ML-r2SCAN gives the (201) surface plane of GaOSc2Zr (P4/mmm) a work function of 3.42 eV.

ML-PBEsol predicts that the (001) surface of MgCu2Nb2 (I4/mmm) has a work function of 3.35 eV.

ML-r2SCAN predicts that the (311) surface plane of CoFeInTa (F-43m) has a work function of 4.11 eV.

ML-r2SCAN gives the (201) surface plane of AuLa3O (Pnma) a work function of 2.63 eV.

ML-r2SCAN gives the (100) surface of ScHfZr2N4 (P2/m) a work function of 2.01 eV.

ML-r2SCAN predicts that the (10-11) surface plane of Al4C5Zr2 (R-3m) has a work function of 4.46 eV.

ML-r2SCAN gives the (100) surface plane of mercury (Fm-3m) a work function of 4.37 eV.

ML-r2SCAN predicts that the (110) surface plane of GeV3 (Cmcm) has a work function of 4.21 eV.